Surrogate-model predictions

trigonal Mg<sub>4</sub>Ta<sub>2</sub>O<sub>9</sub>(0001) on β-TeO<sub>3</sub>(10-11)
functional: ML-predicted r2SCAN+rVV10
work of separation: 1.48 J/m²

interface between RuAl(110) and ZnTiO<sub>3</sub>(0001) (ilmenite type)
functional: ML-predicted r2SCAN+rVV10
remark: this method failed a lab check: a work of adhesion's change between two substrates
work of separation: 1.28 J/m²

calcium ferrite-type SrIn<sub>2</sub>O<sub>4</sub>(100) on hexagonal WSe<sub>2</sub>(0001)
functional: ML-predicted r2SCAN+rVV10
work of separation: 0.43 J/m²

P63/mmc Zn(0001) on P4/mmm CuAu(110)
functional: ML-predicted r2SCAN+rVV10
work of separation: 2.25 J/m²

Fd-3m LiGa(110) on P63/mmc PtSn(10-11)
functional: ML-predicted r2SCAN+rVV10
work of separation: 2.22 J/m²

orthorhombic Ni<sub>3</sub>B(010) on TiO<sub>2</sub>(112) [I4<sub>1</sub>/amd]
functional: ML-predicted r2SCAN+rVV10
remark: this method failed a lab check: work of separation
work of separation: 1.35 J/m²

cubic HfC(100) on rhombohedral YOF(0001)
functional: ML-predicted r2SCAN+rVV10
remark: this method failed a lab check: work of separation
work of separation: 0.92 J/m²

CsCl-type ErMg(110) on orthorhombic HfSi<sub>2</sub>(010)
functional: ML-predicted r2SCAN+rVV10
work of separation: 3.07 J/m²

orthorhombic PtGe(001) on tetragonal PbTiO<sub>3</sub>(100)
functional: ML-predicted r2SCAN+rVV10
remark: this method failed a lab check: work of separation
work of separation: 1.18 J/m²

AlB2-type ThNi<sub>2</sub>(0001) on orthorhombic Rb<sub>2</sub>PtS<sub>2</sub>(011)
functional: ML-predicted r2SCAN+rVV10
remark: this method failed a lab check: work of separation
work of separation: 1.2 J/m²

tetragonal V<sub>3</sub>B<sub>2</sub>(110) on orthorhombic Sc<sub>2</sub>Te<sub>3</sub>(001)
functional: ML-predicted r2SCAN+rVV10
remark: this method failed a lab check: work of separation
work of separation: 2.19 J/m²

face-centered cubic Al(100) on MgCu2-type YNi<sub>2</sub>(100)
functional: ML-predicted r2SCAN+rVV10
work of separation: 3.57 J/m²